Estimates for ideal, clean interfaces

compound  method  remark  work of interfacial separation [J m⁻²]
bcc Mo(100)/hexagonal VP(10-10) interface  ML-r2SCAN+rVV10  -  3.92
tetragonal Ni3P(100)/B2 PrMg(100) interface  ML-r2SCAN+rVV10  -  3.42
orthorhombic CrB(111)/monoclinic In2Ge2O7(110) interface  ML-r2SCAN+rVV10  this method failed a lab check: work of separation  1.55
tetragonal ZnGa2Te4(001)/cubic ZnAl2O4(100) interface  ML-r2SCAN+rVV10  -  1.24
hexagonal NbB2(0001)/hexagonal Ru(10-11) interface  ML-r2SCAN+rVV10  -  5.93
rhombohedral Bi(0001)/orthorhombic Ni3B(010) interface  ML-r2SCAN+rVV10  -  2.11
rhombohedral Pd20Te7(11-20)/rhombohedral Zr3O(10-11) interface  ML-r2SCAN+rVV10  -  3.66
hexagonal WN(10-12)/cubic Co2MnSi(111) interface  ML-r2SCAN+rVV10  -  4.94
Fm-3m TbAs(100) on Fm-3m Rh(100)  ML-r2SCAN+rVV10  -  3.16
C15 YPt2(100)/scheelite CaWO4(001) interface  ML-r2SCAN+rVV10  this method failed a lab check: work of separation  1.39
hexagonal LaGa2(0001)/cubic ThN(100) interface  ML-r2SCAN+rVV10  -  2.04
L12 CuAu3(110)/tetragonal AlInAs2(112) [zincblende (110)] interface  ML-r2SCAN+rVV10  this method failed a lab check: work of separation  1.74